- Cmcm BaPdS2(110) on Pm-3m BaSnO3(100): ML-r²SCAN+rVV10 with HSE06 band edges valence offset (film less substrate) 2.05 eV
- ZnInBiO4 (space group C2/m): ML-r²SCAN+U hole mass 1.96 m_e
- Ba4Ta2O9 (space group P63/m), Ba migration by the vacancy mechanism, charge: 2, path: the easiest: ML-HSE06 on a learned potential's paths migration barrier 0.99 eV
- I-42d CuGaSe2(110) on Fm-3m SrF2(110), fit 2: ML-r²SCAN+rVV10 (remark: this method failed a lab check) work of separation 0.58 J/m²